Estimated by a model fitted to DFT

tetragonal KN3 (112)/anticotunnite Cs2S (001) by estimated r2SCAN+rVV10 => work per unit area to separate the interface into two free surfaces 0.38 J/m2